{"formula": "Pt(001)/Ta2C(01−11)", "xc": "ML-r2SCAN+rVV10", "remark": "this method failed a lab check", "work of separation W_sep [J m-2]": 5.07}
{"formula": "C13H9CdNO4", "sg": "C2/c, #15", "xc": "ML-r²SCAN", "CBM effective mass [m0]": 7.0}
{"formula": "trigonal PtS2(0001) on an orthorhombic Ba3P4(100) substrate", "xc": "ML-r2SCAN+rVV10 with HSE06 band edges", "band offset VBM(PtS2) − VBM(Ba3P4) [eV]": -0.14}
{"formula": "crystalline Al3Hf electrode on a-Al2O3", "xc": "ML-r²SCAN", "remark": "a learned potential made the glass; this method failed a lab check", "effective work function of the metal on the dielectric [eV]": 3.66}
{"formula": "amorphous Bi64Al27Sr9 oxide", "xc": "ML-r2SCAN+rVV10", "remark": "a learned potential made the glass", "elastic modulus (E) [GPa]": 52.0}
{"formula": "RbTlCdS3", "sg": "Cc, #9", "case": "antisite S on the Cd sublattice (SCd)", "xc": "ML-DD-RSH-CAM", "remark": "further charges may be stable", "donor level (+/0) above Ev [eV]": 1.22}
{"formula": "Li23TiHgO4(PO4)7 (1-11)", "sg": "P1, #1", "xc": "ML-r²SCAN", "γ_surf [J m-2]": 0.57}
{"formula": "In0.6875Ga0.3125As0.6875Sb0.3125/In0.1875Al0.375Ga0.4375Sb interface, coherently strained to (001)-oriented MgTe", "xc": "ML-HSE06 + spin-orbit coupling", "remark": "this method failed a lab check", "band offset CBM(In0.1875Al0.375Ga0.4375Sb) − CBM(In0.6875Ga0.3125As0.6875Sb0.3125) [eV]": 0.99}
{"formula": "TaRhN", "sg": "P4/nmm, #129", "case": "N vacancy migration, path: the easiest", "xc": "ML-r2SCAN on a learned potential's paths", "activation energy for migration [eV]": 2.42}
{"formula": "a-IGTO (Sn:Ga:In = 59:24:17)", "xc": "ML-r2SCAN+rVV10", "remark": "a learned potential made the glass", "elastic modulus (E) [GPa]": 126}
{"formula": "LiTiSiS4 (001)", "sg": "Pnma, #62", "xc": "ML-r²SCAN", "VBM depth below vacuum [eV]": 4.89}
{"formula": "Cs3Ta3Ni2O11", "sg": "Fd-3m, #227", "xc": "ML-r²SCAN", "static dielectric constant ε0": 21.6}
{"formula": "Cu3Au(111)/LiCl(001)", "xc": "ML-r2SCAN+rVV10", "remark": "this method failed a lab check", "work of separation W_sep [J m-2]": 0.39}
{"formula": "PdSi15B8P8", "sg": "C2, #5", "xc": "ML-r²SCAN", "ρ(300 K) [uOhm cm]": 63}
{"formula": "K2TiOSe2", "sg": "C2/m", "xc": "ML-r2SCAN and r2SCAN+rVV10", "static dielectric constant ε0": 7.5}
{"formula": "Li4InFe3Cu2Sb3", "sg": "I-42m, #121", "xc": "ML-HSE", "predicted E_gap [eV]": 0.03}